Estimated by a model fitted to DFT

Formula, System, Theory, Pair binding energy (positive = bound) for W_Zr[0] + Si_i[2+] -> (W_Zr-Si_i)[2+] [eV]
zircon-type ZrSiO4, silicon-tungsten pair (Si_i–W_Zr), ML-predicted HSE06 hybrid DFT, 2.12